These calculated values have been blurred a little, so none is exact.

Result for the SiGe (65.625% Ge)/Ge heterojunction on Ge(001), approximate HSE06+SOC level, electron barrier from the first layer into the second: about 0.14 eV.
Approximate HSE06+SOC electron barrier from the first layer into the second for In0.1875Al0.5Ga0.3125As/Al0.8125Ga0.1875As on GaAs(001): 0.03 eV.
The table lists the approximate dielectric-dependent hybrid+SOC electron barrier from the first layer into the second for K0.5Ag0.5NbO3/BiSc0.75Lu0.25O3 on KNbO3(001) (remark: this method failed a lab check: barrier for electrons) as about 1.07 eV.
When the CdS0.4375Se0.3125Te0.25/GaSb heterojunction on GaSb(110) (remark: this method failed a lab check: barrier for electrons) is treated with approximate HSE06+SOC, the electron barrier from the first layer into the second is about 0.43 eV.
Based on approximate HSE06+SOC, the electron barrier from the first layer into the second for the ZnSTe (31.25% Te)/ZnCdS (37.5% Zn) heterojunction on GaAs(001) is estimated at about -0.78 eV.
Q: What is the approximate HSE06+SOC electron barrier from the first layer into the second for In0.0625Al0.9375Sb/GaSb on GaSb(110)? A: -0.2 eV.
Approximate HSE06+SOC electron barrier from the first layer into the second for the Hg0.4375Mg0.5625S0.1875Se0.8125/ZnCdTe (81.25% Zn) heterojunction on GaSb(110): about 1.17 eV.
Entry for the SrTiO3/La0.5Bi0.5InO3 heterojunction on LaAl0.5Y0.5O3(001) (remark: this method failed a lab check: barrier for electrons): approximate dielectric-dependent hybrid+SOC electron barrier from the first layer into the second = about 1.13 eV.
